| Formula | Symmetry | Method | Universal anisotropy index A^U |
|---|---|---|---|
| rhombohedral Sr2BiAlS5 | R3 | ML-r2SCAN+rVV10 | 0.56 |
| triclinic Cs2LaCuBr8 | P1 | ML-r2SCAN+rVV10 | 1.66 |
| ZnCrTiTe4 | Cmmm | ML-r²SCAN | 0.32 |
| monoclinic Au2Ir2Zn3 | C2/m | ML-r²SCAN | 1.84 |
| tetragonal MgCo(SeO4)2 | I-4m2 | ML-r2SCAN+U | 1.36 |
| tetragonal CsAlSe2 | P-4m2 | ML-r2SCAN+rVV10 | 2.48 |
| hexagonal Mg3Rh3Ga2Ge | P-62m | ML-r²SCAN | 0.39 |
| Ta8Se | I4/mmm | ML-r²SCAN | 0.198 |
| tetragonal PdPtCo6 | P4/mmm | ML-r²SCAN | 1.50 |
| α-BaAlF5 | - | ML-r²SCAN | 0.50 |
| cubic Ta2Ir | Fd-3m | ML-r²SCAN | 0.109 |
| monoclinic Nb2Se2Te | P2_1/m | ML-r²SCAN | 0.72 |